About these data: all values are estimated by a machine-learned model of the named method and are neither calculated nor measured. Some random noise has been added.

The ML-estimated hybrid DFT (HSE06) number for the Eb (neutral pair from neutral constituents, positive if bound) of an yttrium–palladium defect pair (Y_Ge–Pdᵢ) in Ge is about 2.7 eV.
The ML-estimated DFT (r2SCAN) functional places the minimum segregation energy (interface minus semiconductor interior, at the most favourable site) for the TiCu2Al/Si(110) heterointerface hosting a single gold interstitial (remark: an idealized interface) at -3.0 eV.
When one carbon atom in an interstitial position where a-AlLaO3 meets Ge(100) (remark: an idealized interface; a learned potential made the glass) is treated with ML-estimated DFT (r2SCAN), the interfacial dopant segregation energy is -0.8 eV.
Within the ML-estimated DFT (r2SCAN) approximation, the work of adhesion (energy per area to part the interface into relaxed surfaces, leaving the impurity where the energy is lower) for Mo2N(101) coated with Sn(100), with 7.9 phosphorus atoms per square nanometre at the boundary (remark: not checked against measurements) takes the value 0.40 J/m^2.
Note on Au(111) in contact with BaWO4(001) across an interface containing carbon at 4.2 atoms per nm² (remark: this method failed a lab check: a work of adhesion's change between two substrates): relaxed separation work (lower of the values for leaving the impurity on the film or on the substrate) with ML-estimated r²SCAN+rVV10 is 0.56 J/m^2.
ML-estimated hybrid DFT (HSE06) predicts the binding energy (positive means attraction) for neutral defects for the complex formed by S replacing Ge and Nb replacing Ge (SGe–NbGe) in zinc-blende Si0.5Ge0.5 (ordered alloy) to be 1.0 eV.
This section concerns Ni on Sc's site next to Y on Sc's site in cubic Sc2O3 (Ia-3), whose binding energy of the complex (positive if bound) for neutral defects in ML-estimated hybrid DFT (HSE06) is 0.4 eV.
The pairing energy (positive means attraction) for neutral defects obtained with ML-estimated hybrid DFT (HSE06) for a vacancy of Si next to Br on C's site in 4H-SiC (P63mc) is 7.0 eV.
